Rough figures, taken from calculations and perturbed at random

When Y substituting for Hf complexed with F substituting for O in monoclinic hafnium oxide [P2₁/c, No. 14] is calculated with approximate HSE06, the pair binding energy (F_{O}[0] + Y_{Hf}[1-] → (F_{O}–Y_{Hf})[1-], positive if bound) is 0.16 eV.